Estimates, from a fitted model

For each compound: ML-estimated thermal conductivity λ [W/(m K)]; ML-estimated modulus of rigidity [GPa]; ML-estimated atomic volume Ω [Å³]
Hg3BiAsS3, 0.461 11.6 24.8
Sn3Sb2, 19.3 23.3 28.6
NiAu2, 103 43.2 14.87
Fe3S4I [P-1], 3.86 17.7 21.2
AuS2, 7.0 18.1 21.0
Lu1.9Tm0.1O3, 7.4 74 14.10
Ti3Si2P6S25, 1.68 9.4 24.9
ZnSi2, 15.6 47.7 18.11
Li3AgTe2, 1.28 16.3 22.9
Er2Pb2O7, 1.55 75 13.42
B3AsSe3, 10.7 31.7 17.97
SrDy6Al12O28, 6.0 108 10.80
LuP5S14 [C2/c], 1.64 9.6 25.0
Cu3SiF10, 2.12 26.6 11.91
CaH4Br2O2, 1.45 11.2 15.29
K4SrGa2O6, 1.66 23.9 17.29
Cs3GdN2, 1.21 8.6 31.2
NaGd0.94Ce0.06W2O8, 2.93 38.9 12.85
Al0.91B0.09N, 14.9 131 10.16
RhAsS, 14.2 91 16.09
Rb4HgP2, 1.00 7.5 39.1
ZnBF2, 5.7 16.9 13.05
Tb0.2Nd0.8Ru4P12 [Im-3], 6.2 100 15.32
SmAgP2S6, 1.10 18.5 21.8
BaCo2Te2, 3.24 22.7 23.8
Li2AgHS2, 0.98 14.0 16.50
YAu0.04Pd0.96Sb, 2.01 43.0 22.8
C2I3, 1.83 6.3 30.7
Sr2Co2Se5, 0.92 19.5 23.1
SrSiAs2, 3.55 24.3 25.1
Fe0.05In0.95As [P63mc], 6.6 25.7 27.6
Ba4Zr3Te10, 0.50 20.2 34.7